# Learned estimates of DFT results for materials that may not exist

crystal	symmetry	case	theory	remark	result
trigonal La₂O₂S (0001)/cubic PbS (100)	-	-	ML-r²SCAN+rVV10 with HSE06 band edges	-	valence offset (film less substrate) -1.66 eV
CoAl (110) coating on Al-terminated aluminium diboride-structured AlB₂ (0001)	-	-	ML-r²SCAN+rVV10	this method failed a lab check	work of separation 3.42 J/m²
PbV6S8	R-3	(10-11) surface	ML-RPBE	-	adsorption energy of CH3 by RPBE 0.79 eV
glassy Ge₀.₆₂Ni₀.₃₈	-	-	ML-r2SCAN meta-GGA	a learned potential made the glass	density 6.95 g/cm³
MgGe2O5	P-1	Sb on Ge's site, in the growth that favours it most	ML-r²SCAN with HSE06 band edges	further charges may be stable	formation energy with Fermi level in mid gap -0.15 eV
In₃Sn₇Pd₆Au	P4/mmm, tetragonal	-	ML-r2SCAN meta-GGA	-	shear modulus 20.1 GPa
glassy Sn₀.₇₈Hf₀.₁₆Zn₀.₀₆O₁.₉₄	-	-	ML-r2SCAN meta-GGA	a learned potential made the glass	static dielectric constant 15.3
amorphous Si79Zr13Al8 oxide	-	-	ML-r²SCAN+rVV10	a learned potential made the glass	density 2.58 g/cm³
Pd₂AuBi	Pmma, orthorhombic	-	ML-r2SCAN meta-GGA	-	plasma energy in r2SCAN 4.57 eV
NaGdO₂	Pnma, orthorhombic	neutral Na vacancy defect, Na-rich chemical potentials	ML-r2SCAN meta-GGA	-	defect formation energy 3.73 eV
AgBO₂	R3̄m, rhombohedral	neutral Ag vacancy defect, Ag-rich chemical potentials	ML-r2SCAN meta-GGA	-	defect formation energy 0.74 eV
amorphous Cu54Sc39Sr7 oxide	-	-	ML-r²SCAN+rVV10	a learned potential made the glass	density 4.75 g/cm³
Cs3NdCl6	Pbcm	-	ML-r²SCAN+rVV10	-	energy of formation -2.53 eV/atom
ordered Cd₀.₂₅Zn₀.₇₅S	P4̄3m, cubic	-	ML-r2SCAN meta-GGA	-	mean lattice thermal conductivity with one isotope of each element at 300 K by the Boltzmann equation in r2SCAN 15.5 W/(m K)
PtSe	R-3m	-	ML-r²SCAN+rVV10	-	plasma frequency 5.98 eV
BaTiO₃	R3m, rhombohedral	Al-on-Ti substitution	ML-r²SCAN with HSE06 band edges	further charges may be stable	transition level above valence band (0/-1) 0.79 eV
Fe (110) coating on HfO₂ (100) (polar orthorhombic hafnia type)	-	-	ML-r²SCAN+rVV10 with HSE06 band edges	-	electron barrier 1.93 eV
KDyW₂O₈	C2/c, monoclinic	-	ML-r2SCAN meta-GGA	without LO-TO splitting	top optical phonon 942 cm-1
amorphous Ge69H26Al5 at 2.568 g/cm³	-	-	ML-r²SCAN+rVV10	a learned potential made the glass	Young's modulus 115 GPa
GaSiSe	R3̄m, rhombohedral	-	ML-r2SCAN meta-GGA	-	electronic permittivity 7.89
K₄CaBr₆	R3̄c, rhombohedral	-	ML-r2SCAN meta-GGA	-	mean lattice thermal conductivity with one isotope of each element at 300 K by the Boltzmann equation in r2SCAN 0.47 W/(m K)
Tl (0001) coating on scheelite-structured SrMoO₄ (112)	-	-	ML-r²SCAN+rVV10 with HSE06 band edges	-	electron barrier 0.81 eV
P4/nmm LaOBr(001) on R-3m KErTe2(10-14)	-	-	ML-r²SCAN+rVV10 with HSE06 band edges	4f levels left out	valence offset (film less substrate) -3.21 eV
NaZnAl2N3	P63/mmc	neutral N vacancy, N-rich	ML-r2SCAN meta-GGA	-	defect formation energy 3.47 eV
tetragonal LiOH (001)/tetragonal Cu₂HgSiTe₄ (001)	-	-	ML-r²SCAN+rVV10 with HSE06 band edges	-	valence offset (film less substrate) -2.84 eV
TiN (001) coating on In₂O₃ (110) (bixbyite type)	-	-	ML-r²SCAN+rVV10 with HSE06 band edges	-	electron barrier -0.55 eV
TaAu₃	I4/mmm, tetragonal	-	ML-r2SCAN meta-GGA	-	mean linear thermal expansion at 300 K 12.3 ppm/K
Cd₃Zr₂O₇	I4/mmm, tetragonal	-	ML-HSE06 hybrid DFT	-	shear modulus 63 GPa
monoclinic SrSiO₃ (101̄) grown on orthorhombic MoGe₂ (100)	-	-	ML-r²SCAN+rVV10	this method failed a lab check	work of separation 0.84 J/m²
crystalline Pd₃Hf deposited on a-HfSiO₄	-	-	ML-r2SCAN meta-GGA	a learned potential made the glass; this method failed a lab check	effective work function 4.47 eV
Zn₂Os₃O₈	P6₃mc, hexagonal	-	ML-r²SCAN+U	-	energy of formation -1.22 eV/atom
β-Al1.5In0.5O3/β-Al1.25Ga0.75O3 on β-Al2O3(−201)	-	-	an ML model of a dielectric-dependent hybrid with spin–orbit coupling	this method failed a lab check	hole barrier from the first layer into the second 0.36 eV